Machine-learning estimates.

Formula	Space group	Functional	Modulus of rigidity [GPa]
YSbO$_4$	P4/nbm	ML-r2SCAN meta-GGA	65
CeSiGe$_2$O$_6$	P2$_1$	ML-r²SCAN+rVV10	31.6
Ni$_4$Mn$_3$ScTi$_8$O$_{24}$	R3	ML-r2SCAN meta-GGA	76
AuAsSe	P1	ML-r2SCAN meta-GGA	15.6
CaLaZnFeO$_6$	Pc	ML-r²SCAN+rVV10	68
YFe$_3$Al$_4$O$_{12}$	Im$\bar{3}$	ML-r2SCAN meta-GGA	136
Pr7Co6Al7	P4/mbm	ML-GGA-PBEsol	35.7
TaPd$_5$Al	P4/mmm	ML-r2SCAN meta-GGA	80